According to ML-r2SCAN+rVV10, monolayer MoSe2 on Rh(110) has an ideal work of separation (unrelaxed) of 1.57 J/m2.
According to an ML model of a learned potential, Sr$_{0.6}$Si$_{0.34}$Ta$_{0.06}$O$_{1.09}$N$_{0.22}$ glass has a density of 4.23 g/cc.